Neural-network predictions (not calculations).

formula	symmetry	theory	magnitude of the valence-band spin splitting [meV]
Lu$_2$Ba$_3$TeO$_9$	No. 186	ML-r2SCAN+SOC	0.03